Estimates, from a fitted model

For each compound: ML-estimated energy gap [electronvolts]; ML-estimated atomic volume [Å^3]; ML-estimated hardness [HV]
LiScSi1.5Ti0.5O6 = 4.08, 10.9, 1004
Gd6Hg4Te3O18 = 3.32, 15.5, 412
SrCaTa2O7 = 4.04, 13.4, 898
KH5Ge3N2O5 = 4.63, 12.1, 294
BaLaAgSe3 = 2.27, 28, 181
PbH6C4O6 = 3.94, 10.4, 181
KScSi2S6 = 2.74, 23, 275
Ga(ClO3)3 = 6.68, 14.5, 210